Surrogate-model predictions

We ran ML-HSE06 on Na at a Ti site next to a Mn interstitial in rutile (TiO2) and found that its binding energy of the complex formed via Na_Ti(-3) + Mn_i(+1) → Na_Ti–Mn_i(-2) is 0.47 eV.
We ran ML-estimated HSE06 on the nearest-neighbour configuration of a single Cr interstitial and a single Mo atom replacing Hf in baddeleyite-type HfO2 (remark: shallow levels aren't counted) and found that its +2/+1 thermodynamic level below the CBM is 2.67 eV.
We ran surrogate r2SCAN on interstitial S atoms, q = 0 in CaF2 (Fm-3m) (fluorite-type) and found that its energy barrier for diffusion (excluding formation) is 0.57 eV.
When I on the O site next to S replacing an O atom in alpha-quartz SiO2 is calculated with ML-estimated HSE06 (remark: shallow levels aren't counted), the thermodynamic +2/+1 level above the valence band is 1.12 eV.
We ran estimated HSE06 on the Li_Ge-Y_Ge complex in tetragonal GeO2 (remark: shallow levels aren't counted) and found that its position of the 0/-1 level above the VBM is 1.15 eV.
We ran estimated HSE06 on the 1NN complex of substitutional Cd on the Si site with substitutional Zn on the Si site in orthorhombic Si2N2O and found that its binding energy (positive if they attract) (Cd_Si(0) + Zn_Si(0) → Cd_Si–Zn_Si(0)) is 0.96 eV.
When an extra Li atom between lattice sites in the first coordination shell of an extra Cl atom between lattice sites in silicon is calculated with estimated HSE06, the neutral binding energy is 0.68 eV.
We ran estimated HSE06 on interstitial Cr beside substitutional Sr on the Zn sublattice in wurtzite ZnO (remark: shallow levels aren't counted) and found that its energy of the +2/+1 transition below the conduction band bottom is 1.03 eV.
When Co_int carrying total charge +2 in HfSiO4 (zircon-type) is calculated with ML-estimated r2SCAN, the migration energy is 0.58 eV.
When rhenium on the tungsten site paired with zirconium on the tungsten site in 2H-WSe2 is calculated with ML-predicted HSE06, the Fermi-level-dependent binding energy at mid-gap is 0.87 eV.
When the Ti_Zr-W_Zr pair in monoclinic ZrO2 is calculated with surrogate HSE06, the binding energy (Fermi level at mid-gap) is 0.25 eV.
We ran surrogate HSE06 on Mg on Al's site next to interstitial N in wurtzite AlN (P63mc) and found that its complex binding energy with E_F at the valence band's top is 1.68 eV.
We ran ML-estimated HSE06 on a nearest-neighbor pair of substitutional manganese on the cadmium sublattice and carbon at a cadmium site in zinc-blende CdTe (remark: shallow levels aren't counted) and found that its (0/-1) level measured from the valence band maximum is 1.31 eV.
When Zr on Ga's site next to interstitial Cu in zinc-blende GaP is calculated with ML-predicted HSE06 (remark: shallow levels aren't counted), the transition level above valence band (0/-1) is 2.17 eV.
When the 1NN complex of the O_i defect with one Nb atom in place of a host Al atom in α-Al2O3 (R-3c) is calculated with ML-estimated HSE06 (remark: shallow levels aren't counted), the charge transition level (+2/0) below the conduction band minimum is 5.3 eV.
When Ru_Si + V_Si complex in CoSi2 (Fm-3m) (fluorite-type) is calculated with surrogate r2SCAN, the migration barrier is 2.03 eV.
We ran ML-HSE06 on B on Hf's site next to Y on Hf's site in HfZrO4 (Pc) (an ordered alloy) and found that its energy lowering upon pairing, B_Hf(+1) + Y_Hf(0) → B_Hf–Y_Hf(+1) is 1.29 eV.
When the +2 state of interstitially diffusing Co in hexagonal La2O3 is calculated with surrogate HSE06, the diffusion barrier is 1.01 eV.
We ran ML-estimated HSE06 on the Mn-on-Al substitution and one Cl atom in place of a host O atom side by side in rhombohedral LaAlO3 and found that its binding energy for Cl_O(+1) + Mn_Al(+1) → Cl_O–Mn_Al(+2) is 0.19 eV.
We ran estimated r2SCAN on Si substituting Zn and migrating via a Zn vacancy, q = -2 in zinc-blende ZnTe and found that its long-range migration barrier is 1.54 eV.
When mobile interstitial Mn carrying total charge +1 in GaN (wurtzite) is calculated with ML-predicted HSE06, the migration barrier is 1.28 eV.
We ran estimated HSE06 on lithium on the tin site paired with zirconium replacing a tin atom in rutile SnO2 (remark: shallow levels aren't counted) and found that its +2/+1 thermodynamic level (from VBM) is 0.21 eV.
When the Hf_Si-Sn_Ge pair in SiGe, ordered as zinc blende (the real alloy is random) is calculated with ML-HSE06, the Fermi-level-dependent binding energy at mid-gap is 0.05 eV.
When the first-neighbour pair formed by one Ag atom in place of a host B atom and one C atom in place of a host N atom in c-BN is calculated with estimated HSE06 (remark: shallow levels aren't counted), the (+2/+1) level measured from the valence band maximum is 0.68 eV.